# Predictions of a model fitted to DFT for materials that may not exist

ML-r2SCAN+U run on monoclinic CaTi2O4 [No. 14] finished: hole density of states mass = 12 m_e
ML-r2SCAN run on tetragonal Li2AcAlS4 [No. 121] finished: hole density of states mass = 1.2 m_e
ML-r2SCAN run on orthorhombic Hf6TaW3O19F9 [No. 19] finished: hole density of states mass = 5 m_e
ML-r2SCAN run on monoclinic K2Li2CeO4 [No. 12] finished: hole density of states mass = 9 m_e
ML-r2SCAN+U run on monoclinic K4Sn3Ge4O17 [No. 12] finished: hole density of states mass = 10 m_e
ML-r2SCAN run on GdScNi2Rh2S8 [R3] finished: hole density of states mass = 2.6 m_e
ML-r2SCAN run on orthorhombic Bi3GaO6 [No. 36] finished: hole density of states mass = 4 m_e
ML-r2SCAN+rVV10 run on triclinic C16H14IrIN2S3 [No. 2] finished: hole density of states mass = 9 m_e
ML-r2SCAN run on monoclinic HgZn2Be2S5 [No. 4] finished: hole density of states mass = 1.6 m_e
ML-r2SCAN run on hexagonal Sr3LuB9O18 [No. 176] finished: hole density of states mass = 10 m_e
ML-r2SCAN run on triclinic SrAgMo2O8 [No. 2] finished: hole density of states mass = 5 m_e
ML-r2SCAN+rVV10 run on tetragonal NpCl4Br [No. 87] finished: hole density of states mass = 11 m_e